ML-r²SCAN gives Cu$_{2}$Ni$_{4}$Sm$_{3}$ [C2/m, no. 12] an average interband ε₂ between 800 and 2500 nm of 40.1.

ML-r²SCAN gives Fe$_{4}$Sr$_{3}$ [Cmcm, no. 63] an average interband ε₂ between 800 and 2500 nm of 27.0.

ML-r²SCAN predicts that Ga$_{3}$AgPt$_{4}$La$_{2}$ [P$\bar{4}$m2, no. 115] has an average interband ε₂ between 800 and 2500 nm of 39.9.

ML-r²SCAN predicts that Ta6Ti3V4Ga2 [Fd-3m] has an average interband ε₂ between 800 and 2500 nm of 56.4.

ML-r²SCAN predicts that Ti$_{2}$InGeOs$_{2}$Ru$_{2}$ [P3m1, no. 156] has an average interband ε₂ between 800 and 2500 nm of 13.4.

ML-r²SCAN predicts that Pt$_{2}$MnSc [I4/mmm, no. 139] has an average interband ε₂ between 800 and 2500 nm of 33.1.

ML-r²SCAN gives Pt$_{4}$Co$_{3}$Sb [P4/mmm, no. 123] an average interband ε₂ between 800 and 2500 nm of 40.7.

ML-r²SCAN predicts that SnMn$_{5}$Mg [P4/mmm, no. 123] has an average interband ε₂ between 800 and 2500 nm of 34.5.

ML-r²SCAN predicts that GaNbHfC [P6$_{3}$mc, no. 186] has an average interband ε₂ between 800 and 2500 nm of 28.9.

ML-r²SCAN predicts that Pd$_{12}$NbSb$_{3}$ [R3, no. 146] has an average interband ε₂ between 800 and 2500 nm of 45.5.

ML-r²SCAN gives RhCr$_{3}$As$_{4}$ [P2/m, no. 10] an average interband ε₂ between 800 and 2500 nm of 26.3.

ML-r²SCAN gives Sc2Zn9NiPd2Rh4 [Cmcm] an average interband ε₂ between 800 and 2500 nm of 40.1.

ML-r²SCAN gives Pd$_{6}$Co$_{7}$Fe$_{3}$Sr$_{3}$ [P1, no. 1] an average interband ε₂ between 800 and 2500 nm of 37.6.

ML-r²SCAN predicts that Fe$_{2}$Ba [C2/m, no. 12] has an average interband ε₂ between 800 and 2500 nm of 27.3.

ML-r²SCAN gives BaSrTi8Mn12 [P-6] an average interband ε₂ between 800 and 2500 nm of 35.2.

ML-r²SCAN predicts that Zn$_{2}$Ir$_{8}$Mg [C2/m, no. 12] has an average interband ε₂ between 800 and 2500 nm of 64.8.